{"compound": "InZrSbO6", "space_group": "P-31c", "method": "ML-r2SCAN meta-GGA", "hole effective mass in the ab plane [mₑ]": 9.2}
{"compound": "Ra2HgCl6", "space_group": "Immm", "method": "ML-r2SCAN + spin-orbit coupling", "spin-orbit-induced spin splitting in the conduction band [meV]": 0.0}